Estimated by a model fitted to DFT

estimated r2SCAN gives the Nb interstitial in charge state 0 in diamond a kinetic barrier to long-range diffusion of 3.1 eV. estimated HSE06 predicts that Cl on the C site next to a Ga_C substitution in 4H-SiC (P63mc) has a neutral-state association energy of 2.18 eV. ML-HSE06 gives K substituting for Al directly beside a single Co interstitial in θ-Al2O3 (remark: shallow levels aren't counted) a E(-1/-2) − E_VBM of 6.54 eV. ML-HSE06 predicts that a single C interstitial next to one F atom in place of a host N atom in h-BN (P63/mmc) (remark: shallow levels aren't counted) has a +1/0 level, VBM-referenced of 2.22 eV. surrogate HSE06 gives C occupying one O site in the first coordination shell of one Al atom in place of a host Mg atom in rock-salt MgO (remark: shallow levels aren't counted) a ε(+1/0) − E_V of 2.81 eV. estimated HSE06 predicts that one Na atom in place of a host Ti atom with one Mn atom in an interstitial position as its nearest neighbour in rutile TiO2 (P42/mnm) has a fixed-charge binding energy (q = -2) of 0.47 eV. surrogate HSE06 gives C on Ga's site next to interstitial H in β-Ga2O3 (remark: shallow levels aren't counted) a ε(+2/0) − E_V of 3.67 eV. surrogate HSE06 predicts that a Lu atom occupying a Ga site paired with a N_As substitution in zinc-blende GaAs has a binding energy when E_F lies at mid-gap of 0.62 eV. estimated r2SCAN gives Ge atom at an interstitial site carrying total charge +2 in ZrO2 (monoclinic) a rate-limiting migration barrier of 2.84 eV. ML-HSE06 gives an extra H atom between lattice sites as a nearest neighbour of Al at a site normally held by Si in quartz (SiO2) (P3221) (remark: shallow levels aren't counted) a 0/-2 thermodynamic level (from VBM) of 6.41 eV. ML-predicted HSE06 predicts that a single Nb atom replacing La directly beside C occupying one O site in rhombohedral LaAlO3 (remark: shallow levels aren't counted) has a transition level above valence band (-2/-3) of 5.3 eV. surrogate HSE06 predicts that a nearest-neighbor pair of substitutional In on the Ga sublattice and Be replacing a Ga atom in zinc-blende GaP (F-43m) has a defect-pair binding energy for Be_Ga(-1) + In_Ga(0) → Be_Ga–In_Ga(-1) of 0.05 eV.